Surrogate-model predictions

diamond-cubic Si, diffusion of the B_Si-V_Si complex, -2 charge state; ML-estimated HSE06; migration barrier: 2.24 eV
zinc-blende BAs, Hf_i migration, neutral; ML-estimated HSE06; migration barrier: 2.81 eV
beta-Ga2O3, Si_O-In_Ga associate; ML-estimated HSE06 (remark: shallow levels aren't counted); trap level Et − Ev (−/2−): 3.71 eV
HfO2 (space group Pca21), Ag on Hf's site next to Si on Hf's site; surrogate HSE06; E_bind for Ag_Hf′ + Si_Hf^{•} → (Ag_Hf–Si_Hf)^{×} (energy released on pairing): 1.11 eV
4H-SiC, Li_i-Mg_C associate; ML-predicted HSE06; E_bind for Fermi level at the valence band maximum (energy released on pairing): -0.05 eV
wurtzite ZnO (space group P63mc), Cu on Zn's site next to Te on O's site; ML-estimated HSE06; E_bind for Cu_Zn^{×} + Te_O^{×} → (Cu_Zn–Te_O)^{×} (energy released on pairing): 0.57 eV
tetragonal ZrO2, Sn_i migration, +4 charge state; estimated HSE06; migration barrier: 2.67 eV